Read every value below as a machine-learned estimate of what the stated method would give, not as a calculation or measurement. Some random noise has been added.

For the defect-pair binding energy of a defect pair in monolayer MoS2 with substitutional H on the S site next to the W adatom (remark: all defects neutral), estimated HSE06 yields 0.9 eV.
Checked the estimated HSE06 binding energy (cost of moving the two defects far apart, all species neutral) for Te substituting for Se and an adsorbed Cu atom in adjacent positions in the monolayer WSe2 lattice and got 0.3 eV.
Estimated HSE06 binding energy for the Sc interstitial and the V_Zn defect side by side in ZnO (P63mc) (remark: all defects neutral): about 7.54 eV.
For the binding energy of the Hf interstitial with a vacant lattice site as its nearest neighbour in Si (Fd-3m) (remark: all defects neutral), estimated HSE06 yields 3.31 eV.
For RuAl(110) on CrB-type TaB(111) with an amount of S equivalent to 0.56 ML where the two meet (remark: not checked against measurements), we find the estimated r2SCAN relaxed interfacial work of separation to be 1.19 J/m2.
